Formula & Method & Remark & W$_{sep}$ (unrelaxed) [J m-2] \\
\hline
SiO$_2$–Rh$_3$Ga interface & ML-DFT (r2SCAN) & a learned potential made the glass & 0.44 \\
ZrO$_2$–Ga$_3$Ir interface & ML-DFT (r2SCAN) & a learned potential made the glass & 0.99 \\
ZrO$_2$–crystalline Sc$_3$Hf interface & ML-DFT (r2SCAN) & a learned potential made the glass & 5.07 \\
Al$_2$O$_3$–crystalline Ta$_3$W interface, with 2 O/nm² at the interface & ML-DFT (r2SCAN) & a learned potential made the glass & 2.69 \\
crystalline ReC on amorphous Al2O3 & ML-DFT (r2SCAN) & a learned potential made the glass & 1.19 \\
crystalline W3Mg on amorphous Al2O3 & ML-DFT (r2SCAN) & a learned potential made the glass & 2.76 \\
FeNb on amorphous ZrO2 & ML-DFT (r2SCAN) & a learned potential made the glass & 3.20 \\
Al$_2$O$_3$–TaY interface & ML-DFT (r2SCAN) & a learned potential made the glass & 3.49 \\